Estimates from a network trained on simulations for materials that may not exist (not first-principles results).

Task: estimate the ML-HSE06 hybrid DFT result for Cr on Mg's site in Ba2MgGa2P4 (C2/m) (remark: further charges may be stable).
Answer: (+/0) CTL above the VBM 0.28 eV

Q: What does ML-r²SCAN+rVV10 with HSE06 band edges give for Pd(111) on GaN(10−10) (wurtzite structure)?
A: The electron Schottky barrier is 1.77 eV.

Q: What does ML-r2SCAN meta-GGA give for amorphous ZrO2 covered by Ru3Sr (remark: a learned potential made the glass; this method failed a lab check)?
A: The effective gate work function φm,eff is 3.56 eV.

Q: What does ML-r²SCAN+rVV10 with HSE06 band edges give for the trigonal SrMg2Bi2 (0001)/cubic RbCl (100) heterojunction, coincidence cell 2?
A: The ΔEv (SrMg2Bi2 relative to RbCl) is 5.07 eV.

Q: What does ML-r2SCAN meta-GGA give for PtAlO4 (Cmmm, #65)?
A: The bare plasma frequency ωpl is 1.82 eV.

Task: estimate the ML-r2SCAN meta-GGA result for Cd14HgGeMo3Se22 (Cmcm, #63).
Answer: bulk modulus B0 46.0 GPa

Task: estimate the ML-r²SCAN+rVV10 result for the (100) facet of KSbTeSe (P2_1/c, #14).
Answer: surface formation energy 0.23 J m⁻²

Q: What does ML-HSE06 hybrid DFT give for Ca3MgO4 (C2/m, #12)?
A: The E_form is -2.90 eV/atom.

Q: What does ML-r²SCAN+rVV10 give for Al7Te3Pb4Se10S (Cc, #9) (at 300 K)?
A: The lattice thermal conductivity without isotope scattering is 0.53 W/(m·K).

Task: estimate the ML-r2SCAN meta-GGA result for the (101) surface of Fe4Ni15Rh5 (I4mm).
Answer: WF 4.57 eV

Q: What does ML-r2SCAN meta-GGA give for a-SiO2/a-HfO2 (oxide layer: 75% Ge + 25% Sr) (remark: a learned potential made the glass; this method failed a lab check; the HfO2 is largely crystalline)?
A: The ΔVt is -0.407 V.

Q: What does ML-r2SCAN meta-GGA give for a-SiO2/a-HfO2 (oxide layer: 75% Gd + 25% C) (remark: a learned potential made the glass; this method failed a lab check; the HfO2 is largely crystalline)?
A: The ΔVt is -0.446 V.

Task: estimate the ML-r2SCAN meta-GGA result for Ba18Y6Al17Ag10 (Fmmm, #69).
Answer: E_form -0.27 eV/atom

Task: estimate the ML-r2SCAN meta-GGA result for a ZrRuSi/InGaP2 (001) Schottky contact.
Answer: interfacial energy γ 0.29 J m⁻²

Q: What does ML-r2SCAN meta-GGA give for Nb3N2 (Fmmm, #69)?
A: The bare plasma frequency ωpl is 4.19 eV.

Task: estimate the ML-DD-RSH-CAM result for an O monovacancy in Li2SO4 (Cmcm, #63) (remark: further charges may be stable).
Answer: (+/0) CTL above the VBM 3.97 eV

Q: What does ML-r2SCAN meta-GGA give for amorphous silicon tantalum magnesium oxynitride (Ta/(Si+Ta+Mg) = 0.1, Mg/(Si+Ta+Mg) = 0.05, N/(N+O) = 0.39) (remark: a learned potential made the glass)?
A: The E_form is -2.08 eV/atom.

Task: estimate the ML-r²SCAN with hybrid band edges result for an amorphous MgN0.18O0.73/GaN stack (remark: a learned potential made the glass; this method failed a lab check).
Answer: electron injection barrier 0.15 eV

Q: What does ML-r2SCAN meta-GGA give for Sc4AsSe3 (Cmmm, #65)?
A: The E_form is -1.81 eV/atom.

Q: What does ML-r²SCAN+rVV10 give for CsBiSiTe4 (P2_1/c, #14) (remark: without LO-TO splitting)?
A: The ω_max(Γ) is 378 cm^-1.

Task: estimate the ML-r2SCAN meta-GGA result for the (11-21) facet of CdAs2O6 (P321, #150).
Answer: valence band maximum below the vacuum level 7.58 eV

Q: What does ML-HSE06 hybrid DFT give for Mg2SbSe3F (P-1, #2)?
A: The predicted bandgap energy is 1.56 eV.

Q: What does ML-r²SCAN+rVV10 give for cubic Cu (110) covered by rhombohedral Bi3Se4 (0001), coincidence cell 3 (remark: this method failed a lab check)?
A: The separation work is 1.52 J m⁻².

Task: estimate the ML-r2SCAN meta-GGA result for RaSr5O6 (R-3m).
Answer: hole effective mass mh* 1.62 m_0